Estimated by a model fitted to DFT

Within surrogate r2SCAN+rVV10, Fm-3m Al(111) on P-3m1 Tm2O2S(0001) (remark: this method failed a lab check: work of separation) is found to have a work of separation of 1.43 J/m².